Calculated results with some random noise added

zircon-type HfSiO$_{4}$, N-N pair (N$_\text{O}$–N$_\text{O}$) | approximate hybrid DFT (HSE06) | (+1/+2) defect level below the bottom of the conduction band: 5.3 eV
monoclinic HfO2 (P21/c), Sr on Hf's site next to Ta on Hf's site | approximate hybrid DFT (HSE06) | (-3/-2) defect level below the bottom of the conduction band: 0.31 eV